These calculated values have been blurred a little, so none is exact

- monoclinic HfO2, H interstitial as a nearest neighbour of Ca on the Hf sublattice: approximate HSE06 (remark: the host may rearrange around Ca_Hf–H_i(+1)) +1/-1 charge-state transition energy above the VBM 1.19 eV
- β-Ga2O3 (C2/m), substitutional N on the O sublattice next to Si replacing a Ga atom: approximate HSE06 +1/0 charge-state transition energy above the VBM 1.87 eV
- silicon, Au on Si's site next to S on Si's site: approximate HSE06 (remark: at or just beyond a band edge in HSE06) position of the +2/+1 level above the VBM 0.06 eV
- θ-Al2O3, Al monovacancy directly beside one Si atom in place of a host Al atom: approximate HSE06 (remark: the host may rearrange around Si_Al–v_Al(+2); the host may rearrange around Si_Al–v_Al(+1)) (+2/+1) level measured from the valence band maximum -0.04 eV
- h-BN, one Al atom in place of a host B atom in the first coordination shell of one C atom in place of a host N atom: approximate HSE06 transition level for +1/0 relative to the VBM 1.08 eV
- wurtzite GaN (P63mc), first-neighbour pair formed by a single F interstitial and a vacancy left by a missing Ga atom: approximate HSE06 (remark: v_Ga–F_i(0) can rearrange into a lower defect; v_Ga–F_i can rearrange into a lower defect) 0/-1 charge-state transition energy above the VBM 1.52 eV
- hafnon, HfSiO4, nearest-neighbor pair of N substituting for O and La substituting for Hf: approximate HSE06 position of the 0/-1 level above the VBM 2.56 eV
- wurtzite AlN (P63mc), complex of C at a N site and Li on the Al site: approximate HSE06 (remark: C_N–Li_Al(+5) can rearrange into a lower defect; C_N–Li_Al(+5) may not be converged; C_N–Li_Al(+4) can rearrange into a lower defect; C_N–Li_Al(+4) may not be converged; C_N–Li_Al can rearrange into a lower defect) transition level above valence band (+5/+4) 0.81 eV